Compound & Symmetry & Functional & Remark & Result \\
\hline
Pr2NiHfO6 & P21/c, monoclinic & ML-hybrid DFT (HSE06) & - & high-frequency dielectric constant 4.35 \\
4H-SiC channel with an a-Zn0.9Ta0.1O0.7N0.3 dielectric & - & ML-r²SCAN with hybrid band edges & a learned potential made the glass; this method failed a lab check & conduction band discontinuity (barrier for electrons) -1.56 eV \\